Estimates, from a fitted model

compound | ML-estimated direct gap [eV]
NiWO3.85S0.15 | 2.79
Pd3HgRb2Se5 | 1.48
Os2Cu2O7 | 0.25
Zn2Tb2Te3O10 | 4.47
Sr3PN | 1.27
IrAsS | 2.21
SiAg2S3 | 2.91
Cd3Te2S | 1.64